According to ML-r2SCAN+rVV10, Al(001) on V-ended V2AlC(0001) (211 MAX structure) has a metal–substrate distance of 2.09 Å. At the ML-r2SCAN+rVV10 level, AgMg(110) bonded to ReB<sub>2</sub>(10−10) shows a metal–substrate distance of 2.07 Å. At the ML-r2SCAN+rVV10 level, Cu(111) bonded to Pd<sub>2</sub>Si(11−21) shows a metal–substrate distance of 1.89 Å. At the ML-r2SCAN+rVV10 level, Bi(0001) bonded to HfSi(210) shows a metal–substrate distance of 2.28 Å. At the ML-r2SCAN+rVV10 level, Cu(001) bonded to C-terminated Ti<sub>3</sub>AlC(001) shows a metal–substrate distance of 1.78 Å. At the ML-r2SCAN+rVV10 level, Tl(0001) bonded to ZnO(11−20) shows a metal–substrate distance of 2.40 Å. According to ML-r2SCAN+rVV10, Zn(0001) bonded to Hf-terminated HfB<sub>2</sub>(0001) has a metal–substrate distance of 2.29 Å. At the ML-r2SCAN+rVV10 level, Ba(110) on HfC(001) (rock salt structure) shows a metal–substrate distance of 2.81 Å. At the ML-r2SCAN+rVV10 level, In(101) on Pd2Si(0001) (Fe2P structure) shows a metal–substrate distance of 1.99 Å. According to ML-r2SCAN+rVV10, CuPd(110) on SrMoO4(112) (scheelite structure) has a metal–substrate distance of 1.56 Å. At the ML-r2SCAN+rVV10 level, CoAl(110) bonded to Hf-terminated SrHfO<sub>3</sub>(101) shows a metal–substrate distance of 1.97 Å. According to ML-r2SCAN+rVV10, K(110) bonded to Al<sub>2</sub>SiO<sub>5</sub>(001) has a metal–substrate distance of 1.64 Å. According to ML-r2SCAN+rVV10, Re(0001) bonded to B-terminated ScB<sub>2</sub>(0001) has a metal–substrate distance of 1.74 Å. At the ML-r2SCAN+rVV10 level, Cd(0001) bonded to Ta-terminated TaB<sub>2</sub>(0001) shows a metal–substrate distance of 2.43 Å. At the ML-r2SCAN+rVV10 level, W(110) bonded to InTaO<sub>4</sub>(010) shows a metal–substrate distance of 1.80 Å. At the ML-r2SCAN+rVV10 level, Cu<sub>3</sub>Au(111) bonded to ScPO<sub>4</sub>(100) shows a metal–substrate distance of 2.11 Å.